Estimates for ideal, clean interfaces

Crystal	Method	Remark	Ideal work of separation (W_sep) [J/m²]
P6/mmm VB2(10-11) on I4/mcm Ta2Ni(101)	ML-estimated r²SCAN+rVV10	-	4.6
anti-ThCr2Si2-type La2BiO2(101) on a trigonal Hf2N2S(0001) substrate	ML-estimated r²SCAN+rVV10	this method failed a lab check: work of separation	1.11